hexagonal Zr₄GeC₂P (space group P-6m2) by ML-r2SCAN → mean imaginary dielectric constant ε₂ due to interband transitions at wavelengths of 800 to 2500 nm 27.3